Properties predicted by machine learning for materials that may not exist:

## Y2Si2O7 (C2/m), substitutional indium impurity at the silicon site (InSi)
ML-HSE06 results
remark: further charges may be stable
(0/−1) level's depth below the conduction band minimum: 5.27 eV

## CaZrCr2Sn2 (I4/mmm)
ML-r2SCAN results
Fermi-level DOS including spin-orbit effects: 0.409 per eV per atom

## TaV3Au2 (P4/mmm)
ML-r2SCAN results
energy width ΔE of the hyperbolic window: 0.000 eV

## Sb12AlO20 (I23)
ML-r2SCAN results
reflectivity at 650 nm: 15.1 %

## SrIrZnAlSn (P4/nmm)
ML-r2SCAN results
ρ: 7.46 g/cm³

## Na2GaMoO4 (R-3m)
ML-r2SCAN+U and HSE06 results
reflectance R (hν < E_g): 0.107

## Ti2Ta4Ni3C3 (C2/c)
ML-r2SCAN results
elastic stiffness constant C11: 372 GPa

## La2W3O12 (C222), at 300 K
ML-r2SCAN+U results
percentage contribution of tunneling to thermal conductivity: 25.9

## Pd6Cu5S (Immm)
ML-r2SCAN results
Fermi-level DOS including spin-orbit effects: 0.360 per eV per atom

## Li2Sr(SeO3)2 (C2/m)
ML-r2SCAN shifted to the HSE06 gap results
589 nm absorption coefficient due to k-conserving transitions: 0.0 per μm

## SrSn(InO3)2 (R-3), 300 K
ML-r2SCAN results
κ_lat (c axis): 4.6 W/(m K)

## Ca2CoPtH6 (P3)
ML-r2SCAN results
net magnetization: 0.000 μB per atom

## Y4Co9H8Ir3 (R-3m)
ML-r2SCAN results
spin polarization P at the Fermi energy: -35 %

## SrTi4(AsO4)6 (R-3), substitutional gold impurity at the titanium site (AuTi)
ML-r2SCAN, against HSE06's band edges results
depth of the defect's deepest level from the nearer band edge: 2.18 eV

## Sr2InO3F (P4/nmm)
ML-r2SCAN shifted to the HSE06 gap results
index of refraction at 589 nm: 1.82

## Zr2CuCa3Al2 (P3m1)
ML-r2SCAN results
dip reflectance: 46.7 %

## Sr2MnIn10Ni2Ir5 (Imm2)
ML-r2SCAN results
A^U: 0.47

## YAsSe (Pnma)
ML-r2SCAN+rVV10 results
elastic stiffness constant C66: 52.2 GPa

## Y3IrRu2Al3 (P-62m)
ML-r2SCAN results
θ_D: 290 K

## C20H30N2O6P2 (P-1)
ML-r2SCAN+rVV10 shifted to the HSE06 gap results
direct-transition absorption onset at α = 10 × 10⁴ cm⁻¹: 4.61 eV

## P12H10Br2N2Zn (P-1)
ML-r2SCAN+rVV10 results
minimal lattice thermal conductivity (k_min): 0.564 W/(m K)

## Sr2Mn2OSe2F2 (I4/mmm), at 300 K
ML-r2SCAN results
lattice thermal conductivity (k_L): 1.83 W/(m K)

## C2/m TaTe2(20-1) on P4/mmm MnPt(110)
ML-r2SCAN+rVV10 results
shortest interatomic distance across the interface: 2.66 angstrom

## Lu2MgFe2Mo2PdO13 (C2)
ML-r2SCAN+U and HSE06 results
maximum harvesting FOM (e_31,f)²/(ε_0ε_r): 2.68 GPa

## RbCuCl3 (C2/c)
ML-r2SCAN+rVV10 shifted to the HSE06 gap results
index of refraction at 589 nm: 1.93

## SrIr4Ga6 (P-6m2)
ML-r2SCAN results
E: 122 GPa

## Fe2Be2GeO7 (P-421m)
ML-r2SCAN results
m_e* (∥ ab): 21.2 m_e

## Cd2ZrSiO6 (P21/c)
ML-r2SCAN results
E: 225 GPa

## AgNi(BF4)F2 (P1)
ML-r2SCAN shifted to the HSE06 gap+SOC results
Abbe number: 61.1

## K6Ti2O7 (P21/c)
ML-HSE06, of the electrons alone, at long wavelengths results
linear birefringence: 0.020

## Rb7ScRe7F59 (Imm2)
ML-r2SCAN shifted to the HSE06 gap results
ideal solar cell efficiency for a 0.5 μm thick absorber with direct absorption only: 0.4 %

## Ba4PtAg2 (C2/m)
ML-r2SCAN results
(ρλ)_max (worst transport axis): 47.8 ×10⁻¹⁶ Ω m²